Properties predicted by machine learning for known or invented materials.

Task: estimate the ML-r²SCAN result for Pd6SiAl [P4/mmm].
Answer: minimum unscreened plasma energy over polarizations 4.1 eV

Task: estimate the ML-r²SCAN result for HfTiMoPt [P4mm].
Answer: minimum unscreened plasma energy over polarizations 3.9 eV

Q: What does ML-r²SCAN give for Ca$_{2}$In$_{4}$PAu$_{13}$ [C2/m]?
A: The minimum unscreened plasma energy over polarizations is 3.5 eV.

Task: estimate the ML-r²SCAN result for Y$_{6}$Ti$_{2}$MnAl$_{17}$Fe$_{4}$ [R$\bar{3}$].
Answer: minimum unscreened plasma energy over polarizations 1.7 eV

Q: What does ML-r²SCAN give for Y$_{5}$OP$_{4}$ [Pm]?
A: The minimum unscreened plasma energy over polarizations is 1.6 eV.

Q: What does ML-r²SCAN give for Ca2Ag [Cm]?
A: The minimum unscreened plasma energy over polarizations is 3.3 eV.

Q: What does ML-r²SCAN give for MgTi$_{2}$Ir$_{2}$CuAl$_{2}$ [P$\bar{4}$m2]?
A: The minimum unscreened plasma energy over polarizations is 2.8 eV.

Task: estimate the ML-r²SCAN result for Pd$_{2}$Zn$_{2}$Cu [Immm].
Answer: minimum unscreened plasma energy over polarizations 5.9 eV